These calculated values have been blurred a little, so none is exact

[approximate r2SCAN] Al2O3, Co_i [+3], corundum (remark: At the highest saddle the closed shell isn't the lowest electronic state; If the spin changes on the way, to 4 unpaired electrons, the barrier in r2SCAN in the smaller cell could be as low as 4.15 eV; If the spin changes on the way, to 2 unpaired electrons, the barrier in r2SCAN could be as low as 3.87 eV; If the spin changes on the way, to 2 unpaired electrons, the barrier in HSE06 could be as low as 3.60 eV): energy barrier for diffusion (excluding formation) (along [0 0 1]) = 4.62 eV
[approximate HSE06] WS2, 0 state of Ru interstitial, bulk 2H, unpaired electrons: 2: migration barrier (within the (0 0 1) plane) = 0.92 eV
[approximate HSE06] bixbyite Y2O3, Hf on Y's site next to a vacancy of Y (remark: the host may rearrange around Hf_Y–v_Y(+1)): binding energy (positive if they attract) (Hf_Y(+1) + v_Y(0) → Hf_Y–v_Y(+1)) = -0.02 eV
[approximate HSE06] hafnon, HfSiO4, F_O-Y_Hf pair (remark: the host may rearrange around F_O–Y_Hf(-2); the host may rearrange around F_O(-1)): binding energy (attraction positive) for F_O(-1) + Y_Hf(-1) → F_O–Y_Hf(-2) = 0.09 eV
[approximate HSE06] ZnSe, vacancy-mediated S_Se (V_Se partner) carrying total charge 0, zinc-blende: activation energy for migration (in all three dimensions) = 2.92 eV
[approximate HSE06] monoclinic Ga2O3, Ca_Ga-Ge_Ga complex: pair binding energy for a Fermi level at mid-gap = 0.48 eV
[approximate r2SCAN] wurtzite GaN, Br interstitial, q = -1: diffusion barrier (in all three dimensions) = 1.45 eV
[approximate HSE06] α-quartz SiO2, Hf_Si substitution next to a Li interstitial: energy released by the reaction Hf_Si(0) + Li_i(+1) → Hf_Si–Li_i(+1) = 0.11 eV